Estimated by a model fitted to DFT

* tetragonal Mn₃Ga(001)/cubic TaN(100): estimated r²SCAN+rVV10 ideal work of separation (W_sep) 2.73 J/m^2
* fcc Au(110)/monoclinic CuAl(112̄): estimated r²SCAN+rVV10 ideal work of separation (W_sep) 2.87 J/m^2
* P63/mmc Cd(0001) on Fm-3m YB12(111): estimated r²SCAN+rVV10 ideal work of separation (W_sep) 1.76 J/m^2
* trigonal Co₂AlSi₂(011̄1)/TiSi₂(010) (Cmcm): estimated r²SCAN+rVV10 ideal work of separation (W_sep) 2.95 J/m^2
* film of Ag(001) on TaN-terminated Ta₂N(1̄21̄1): estimated r²SCAN+rVV10 (remark: this method has passed no lab check, and failed one on pairs that react) separation work 2.68 J/m^2
* P63mc ZnO(10-10) on P3121 BeF2(10-10): estimated r²SCAN+rVV10 ideal work of separation (W_sep) 1.68 J/m^2
* film of Ni(111) on NaTaO₃(001): estimated r²SCAN+rVV10 (remark: this method failed a lab check: a work of adhesion's change between two substrates) separation work 1.24 J/m^2
* hexagonal NbSe₂(0001)/pyrite-type PtAs₂(110): estimated r²SCAN+rVV10 (remark: this method failed a lab check: work of separation) ideal work of separation (W_sep) 0.69 J/m^2